Properties predicted by machine learning for known or invented materials (not calculations):

At the ML-r2SCAN+rVV10 level, LuCs<sub>2</sub>P<sub>2</sub>S<sub>7</sub> (C2, #5) shows a hole mass parallel to the c-axis of 6.2 m_e. At the ML-DFT (r2SCAN) level, ScPt2Rh2 (P4/mbm) shows an interband ε<sub>2</sub> at 0.75 eV of 69. According to ML-DFT (r2SCAN), Nb<sub>2</sub>Ti<sub>2</sub>Cs<sub>4</sub>S<sub>13</sub> (P6<sub>3</sub>/mmc, #194) has an ε<sub>ion</sub> of 4.27. At the ML-r2SCAN+rVV10 level, the Cs<sub>2</sub>GeO<sub>2</sub> (001) surface (P-1, #2) shows a tensile surface stress τ averaged over in-plane directions of 0.24 N/m.